formula, space group, system, functional, remark, result
LaPt2Ru3, Cmmm, (131) facet, ML-r²SCAN, -, surface energy σ 1.78 J/m2
amorphous Sc0.6Ho0.4O1.5 on 4H-SiC, -, -, ML-r2SCAN with hybrid band edges, a learned potential made the glass; this method failed a lab check; 4f levels left out, ΔE_c (Sc0.6Ho0.4O1.5 relative to 4H-SiC) 0.35 eV
interface of Ge0.90625Si0.09375 with Hg0.125Zn0.125Mg0.75S0.6875Se0.3125 on a (110) GaAs substrate, -, -, ML-HSE06 + spin-orbit coupling, this method failed a lab check, barrier height for electrons going from Si0.09375Ge0.90625 to Hg0.125Zn0.125Mg0.75S0.6875Se0.3125 -0.03 eV
Ga2SrTe2, R-3m, -, ML-HSE06+D3, -, estimated band gap E_g 0.62 eV
1L-PtTe2/Pt(110) interface, -, -, ML-r2SCAN+rVV10 with HSE06 band edges, this method failed a lab check, n-type SBH 1.02 eV
AgIn5Se8, C2, -, ML-r2SCAN+rVV10, -, electron band mass 0.131 m₀
CoLa2Sn2, C2/m, -, ML-r²SCAN, -, G 33.0 GPa
BaAgSb(10-10) [P63/mmc]/AgCl(111) [Fm-3m], -, -, ML-r2SCAN+rVV10 with HSE06 band edges, -, barrier height for holes going from BaAgSb to AgCl 2.24 eV
O7Tm5, C2/m, (101) facet, ML-r2SCAN+rVV10, -, vacuum work function 2.82 eV
"Ti3Ga contact to Si(001), with segregated Ga", -, -, ML-r2SCAN with HSE06 band edges, this method failed a lab check, n-type SBH 0.35 eV
amorphous Ni80Sr16B4 oxide, -, -, ML-r2SCAN with HSE06's shift, a learned potential made the glass; this method failed a lab check, estimated Tauc bandgap E_g 3.80 eV
P-3m1 La2O2Se(0001) on I4/mmm Ba2SnO4(001), -, -, ML-r2SCAN+rVV10 with HSE06 band edges, -, barrier height for holes going from La2O2Se to Ba2SnO4 1.55 eV